| formula | theory | remark | conduction band offset (second layer relative to the first layer) [eV] |
|---|---|---|---|
| Al0.6875Ga0.3125N/In0.125Al0.625Ga0.25N on AlN(10−10) | ML-HSE06 with spin–orbit coupling | this method failed a lab check | -0.57 |
| In0.75Al0.1875Ga0.0625As0.75Sb0.25/GaSb on InAs(001) | ML-HSE06 with spin–orbit coupling | this method failed a lab check | 0.62 |
| InPSb (93.75% Sb)–In<sub>0.375</sub>Ga<sub>0.625</sub>As<sub>0.9375</sub>P<sub>0.0625</sub> heterointerface (substrate: In<sub>0.375</sub>Ga<sub>0.625</sub>As(001)) | ML-HSE06 with spin–orbit coupling | this method failed a lab check | -0.21 |
| Si0.96875Ge0.03125/InAs0.625P0.375 on Si(001) | ML-HSE06 with spin–orbit coupling | this method failed a lab check | -0.07 |